formula	space group	method	remark	net spin moment [Bohr magnetons per atom]
KTc₂F₁₁	Ibam, No. 72	ML-r2SCAN	-	0.00
ScTiFe	I4/mmm, No. 139	ML-PBEsol	-	0.00
PrRhAl	Pnma	ML-r2SCAN	4f moments left out	0.00
Pb₂Pu₂O₇	Imma, No. 74	ML-r2SCAN	-	0.27
TaTe₃	P2₁/m, No. 11	ML-r²SCAN+D4	-	0.00
Ca2Pd5Al	Pnma	ML-r2SCAN	-	0.00
LaBi₃C₃	P3̄m1, No. 164	ML-r2SCAN	-	0.00
La7LuIr8O8N16	Cm	ML-HSE06	-	0.00
VRe₄N₃	P6̄m2, No. 187	ML-r2SCAN	-	0.00
Sr2TaPSeS2	C2	ML-r²SCAN+rVV10	-	0.00
LaSc₂O₃(OH)Se	R3̄m, No. 166	ML-r²SCAN+rVV10	-	0.00
PbSc4Hf2O12	P1	ML-r2SCAN	-	0.00